Estimated by a model fitted to DFT

formula  symmetry  system  theory  remark  result
cubic calcium fluoride  -  zinc–carbon defect pair (Zn(Ca)–C(Ca))  estimated hybrid DFT (HSE06)  shallow levels aren't counted  ε(+4/+3) − Ev 0.07 eV
α-stannous oxide  -  lanthanum–carbon defect pair (La(Sn)–C(O))  ML-estimated hybrid DFT (HSE06)  shallow levels aren't counted  ε(+3/-1) − Ev 0.47 eV
alpha-quartz germanium oxide  -  copper–aluminum defect pair (Cuᵢ–Al(Ge))  surrogate hybrid DFT (HSE06)  shallow levels aren't counted  ε(+2/+1) − Ev 0.21 eV
wurtzite GaN  P63mc  P on N's site next to interstitial Fe  ML-estimated hybrid DFT (HSE06)  shallow levels aren't counted  ε(+3/+2) − Ev 0.25 eV
β-gallia  -  molybdenum–iron defect pair (Mo(Ga)–Fe(Ga))  ML-hybrid DFT (HSE06)  shallow levels aren't counted  ε(0/-1) − Ev 3.84 eV
anatase TiO2  I41/amd  Al on Ti's site next to Mo on Ti's site  surrogate hybrid DFT (HSE06)  shallow levels aren't counted  ε(+3/+2) − Ev 0.49 eV
zinc-blende GaAs  F-43m  Se on As's site next to interstitial Li  surrogate hybrid DFT (HSE06)  shallow levels aren't counted  ε(+2/0) − Ev 1.2 eV
w-aluminum nitride  -  rhenium–bromine defect pair (Re(Al)–Br(N))  ML-hybrid DFT (HSE06)  shallow levels aren't counted  ε(-1/-2) − Ev 5.6 eV